Surrogate-model predictions

Crystal  System  Functional  Result
tetragonal ZrO2  Mg diffusing interstitially, q=+2  ML-estimated HSE06  migration barrier 2.07 eV
4H-SiC  Be atom occupying a Si lattice site paired with a Na atom occupying a Si lattice site  ML-HSE06  binding energy (positive if they attract) (Be_Si(-2) + Na_Si(-1) → Be_Si–Na_Si(-3)) -0.17 eV